Note: every value here is a machine-learned estimate of the named method's result; none was calculated or measured. Some random noise has been added.

In surrogate HSE06, the neutral binding energy (referenced to the two isolated neutral defects, positive if pairing is favoured) associated with Sb on the O sublattice and Cl substituting for O side by side in bixbyite In2O3 is 0.77 eV.
Surrogate r2SCAN interfacial dopant segregation energy for an interface between Be (hcp) and SiGe(001) containing one Mn atom in an interstitial position (remark: an idealized interface): -2.6 eV.
Within surrogate HSE06, the binding energy (drop in energy from two distant neutral defects to one neutral pair) for a defect pair in monolayer MoS2 with the Ti adatom next to an adsorbed Ag atom comes to 2.4 eV.
Using surrogate HSE06, we find that the pair binding strength (energy by which the neutral pair lies below its separate neutral constituents) for interstitial Au next to an extra O atom between lattice sites in Ge (Fd-3m) is 0.7 eV.
Applied to one Bi atom in place of a host N atom and Bi occupying one Ga site side by side in GaN, surrogate HSE06 gives the neutral binding energy (referenced to the two isolated neutral defects, positive if pairing is favoured) as 0.5 eV.
Note on a pair of adjacent defects in Si comprising vanadium on the Si sublattice and an interstitial Zn atom: complex binding energy (sum of the two neutral formation energies minus that of the neutral pair) with surrogate HSE06 is 1.74 eV.
In the surrogate HSE06 description of vanadium at a site normally held by Ge and Na occupying one Ge site in adjacent positions in the SiGe, ordered as zinc blende (the real alloy is random) lattice, the defect binding energy (pair and separate parts all uncharged, positive means bound) is 1.75 eV.
When quartz-type GeO2 with Pd on the Ge sublattice sitting right next to C on the Ge sublattice (remark: all defects neutral) is treated with surrogate HSE06, the pair binding energy is 1.1 eV.
We consider Sb on the Ge sublattice at the Nb5Si3 (relaxed from COD 1528784)/Ge(001) interface (remark: an idealized interface), for which the surrogate r2SCAN dopant segregation energy (positive if the dopant prefers the semiconductor interior to every interface site) is -1.15 eV.
Result for the Li interstitial in the first coordination shell of the Zr interstitial in SiGe, ordered as zinc blende (the real alloy is random), surrogate HSE06 level, neutral-pair binding energy: about 0.9 eV.
If surrogate HSE06 is used for Fe substituting for Hf adjacent to Ca on the Hf sublattice in polar orthorhombic HfO2, the resulting binding energy (drop in energy from two distant neutral defects to one neutral pair) is about 0.8 eV.
We consider a layer of Pt(001) on a substrate of TiO2(100) (rutile structure) with F at a dose of 8.6e14 cm^-2 sandwiched between them (remark: this method failed a lab check: a work of adhesion's change between two substrates), for which the surrogate r2SCAN+rVV10 relaxed adhesion energy (work per area to split the interface, minimized over which surface keeps the impurity) is about 1.35 J/m².
